# Learned estimates of DFT results for possibly hypothetical materials (not calculations)

| compound | symmetry | system | theory | remark | result |
|---|---|---|---|---|---|
| ZrTiSi4 | Amm2 | - | ML-r²SCAN | - | shear modulus 103 GPa |
| amorphous B21.6Ti10.6Al5.7O62.1 | - | - | ML-r2SCAN+rVV10 | a learned potential made the glass | Young's modulus 64 GPa |
| La3NTe3 | C2/m | neutral tellurium monovacancy (V_Te), Te-rich | ML-r²SCAN | - | defect formation energy 3.48 eV |
| amorphous silicon-oxygen (81 at.% Si and 19 at.% O, 2.442 g/cc) | - | - | ML-r2SCAN+rVV10 | a learned potential made the glass | formation energy -0.48 eV/atom |
| SnY7K14C2N12 | Amm2 | - | ML-r²SCAN | - | shear modulus 13.2 GPa |
| PrAs | Fm-3m | - | ML-r2SCAN, quasi-harmonic to first order | - | mean linear thermal expansion at 300 K by r2SCAN 9.8 10⁻⁶/K |
| BeHg2O4 | I41/a | (001) surface | ML-r²SCAN | - | work function 6.05 eV |
| Ba | Pmmm | barium diffusing interstitially, path: the easiest | ML-r2SCAN on a learned potential's paths | - | migration barrier 0.01 eV |
| crystalline ZrTcC2 in contact with HfO2, interfacial oxygen 2 nm⁻² | - | - | ML-r²SCAN | a learned potential made the glass; this method failed a lab check | effective work function 3.95 eV |
| amorphous cobalt-magnesium-bismuth (67 at.% Co, 22 at.% Mg and 11 at.% Bi) | - | - | ML-r²SCAN | a learned potential made the glass | density 7.42 g/cm³ |
| amorphous Al19.4Si11.2Sc8.1O56.4N4.9 | - | - | ML-r²SCAN | a learned potential made the glass | static dielectric constant 9.1 |
| calcium aluminum phosphide Ca6AlP5 | P63/mcm | temperature: 300 | ML-r²SCAN | - | mean lattice thermal conductivity with one isotope of each element at 300 K by the Boltzmann equation in r2SCAN 2.23 W/(m K) |